Compound & Symmetry & Method & Bulk modulus [GPa] \\
\hline
Y$_{2}$Mg$_{3}$Ga$_{2}$ & C2/m, #12 & ML-DFT (r2SCAN) & 55 \\
SnTaSe$_{2}$ & P$\bar{6}$m2, #187 & ML-DFT (r2SCAN) & 63 \\
Si$_{3}$AsSe$_{6}$ & P2$_{1}$/m, #11 & ML-r2SCAN+rVV10 & 27.0 \\
AlTi$_{6}$N$_{4}$ & R$\bar{3}$m, #166 & ML-DFT-PBEsol & 206 \\
Mn$_{2}$Ni$_{2}$AlSi & P2$_{1}$/m, #11 & ML-DFT (r2SCAN) & 135 \\
ReMoH$_{19}$C$_{14}$N$_{6}$O$_{3}$ & P$\bar{1}$, #2 & ML-DFT (r2SCAN) & 11.5 \\
Li$_{4}$Mg$_{2}$SnSe$_{2}$ & P$\bar{3}$m1, #164 & ML-DFT (r2SCAN) & 38.1 \\
La$_{3}$Rh$_{2}$Ag$_{2}$Ge$_{4}$ & Immm, #71 & ML-DFT-PBEsol & 100 \\